Surrogate-model predictions

- wurtzite ZnO, Sn on the Zn sublattice with one P atom in place of a host O atom as its nearest neighbour: estimated HSE06 complex binding energy with E_F at mid-gap 1.45 eV
- m-ZrO2, nearest-neighbor pair of a Co_i interstitial and an O atom occupying a Zr site: ML-estimated HSE06 pair binding energy (O_Zr(-2) + Co_i(+1) → O_Zr–Co_i(-1)) 2.41 eV
- ZB InP, Si on the In sublattice immediately neighbouring substitutional C on the In site: ML-estimated HSE06 binding energy for C_In(-1) + Si_In(+1) → C_In–Si_In(0) 0.52 eV
- rhombohedral LiTaO3, 0 state of S on interstitial sites: ML-predicted r2SCAN hopping barrier for long-range diffusion 0.83 eV
- α-quartz SiO2, single Li interstitial paired with substitutional C on the Si site at nearest-neighbour distance: ML-estimated HSE06 complex binding energy, C_Si(0) + Li_i(-1) + e⁻ → C_Si–Li_i(-2) 2.4 eV
- Mo, K_Mo + V_Mo complex, bcc: ML-estimated r2SCAN diffusion barrier 1.84 eV
- β-Ga2O3, La_Ga-N_O pair: ML-predicted HSE06 pair binding energy (La_Ga(0) + N_O(+2) → La_Ga–N_O(+2)) -0.07 eV
- rutile (TiO2), Mg_Ti substitution beside La on the Ti site: estimated HSE06 stabilization energy of the pair in La_Ti(-1) + Mg_Ti(-2) → La_Ti–Mg_Ti(-3) -0.07 eV
- α-SnO (P4/nmm), nearest-neighbour pair of the In-on-Sn substitution and one B atom in place of a host Sn atom: ML-HSE06 (remark: shallow levels aren't counted) (0/-1) level measured from the valence band maximum 0.6 eV
- alpha-Al2O3, Y substituting for Al directly beside an interstitial Cr atom: ML-HSE06 binding energy (attraction positive) for Y_Al(0) + Cr_i(0) → Y_Al–Cr_i(0) 0.44 eV
- cuprite Cu2O, P in place of one Cu atom beside K substituting for Cu: ML-predicted HSE06 binding energy for K_Cu(0) + P_Cu(+1) → K_Cu–P_Cu(+1) 0.48 eV
- BN, interstitially diffusing Ge with charge -2, zinc-blende: surrogate r2SCAN migration barrier 2.43 eV
- CaF2 (Fm-3m), migration of interstitial Co, fluorite-type, charge 0: estimated HSE06 migration energy 0.97 eV
- Si, interstitial Fe neighboring interstitial vanadium: ML-estimated HSE06 (remark: shallow levels aren't counted) transition level above valence band (+1/0) 0.89 eV
- wurtzite GaN, K substituting for Ga next to a Li atom at an interstitial site: estimated HSE06 charge-conserving binding energy for K_Ga(0) + Li_i(+1) → K_Ga–Li_i(+1) 0.6 eV
- germanium, -1 state of Cl_int: ML-HSE06 rate-limiting migration barrier 1.18 eV
- Hf0.5Zr0.5O2 in hafnia's polar orthorhombic form, with Hf and Zr in alternate (001) planes, Ge_Zr substitution next to magnesium in place of one zirconium atom: ML-predicted HSE06 association energy for Ge_Zr(-2) + Mg_Zr(-2) → Ge_Zr–Mg_Zr(-4) -0.26 eV
- 2H-WSe2, one Ga atom in place of a host W atom as a nearest neighbour of substitutional F on the Se site: ML-HSE06 binding energy evaluated at the conduction band's bottom 1.28 eV
- Y2O3 (Ia-3), P_O with a neighbouring V_O with charge +1, bixbyite: estimated r2SCAN migration energy 2.17 eV
- monoclinic HfO2, 1NN complex of Lu occupying one Hf site with As substituting for O: surrogate HSE06 Fermi-level-dependent binding energy at mid-gap -0.22 eV
- rutile GeO2, first-neighbour pair formed by an interstitial C atom and a single Mn atom replacing Ge: ML-HSE06 binding energy when E_F lies at the valence band's top -1.03 eV
- rhombohedral LaAlO3 (R-3c), nearest-neighbour pair of one Sr atom in place of a host Al atom and Na on the La sublattice: ML-estimated HSE06 (remark: shallow levels aren't counted) (+1/0) level measured from the valence band maximum 0.52 eV
- C (Fd-3m), Ag in place of one C atom paired with substitutional O on the C sublattice: estimated HSE06 (remark: shallow levels aren't counted) position of the +1/0 level above the VBM 1.33 eV
- tungstenite (WS2) (P63/mmc), niobium atom occupying a tungsten site paired with an Y_W substitution: ML-estimated HSE06 (remark: shallow levels aren't counted) energy of the -1/-2 transition above the valence band top 0.81 eV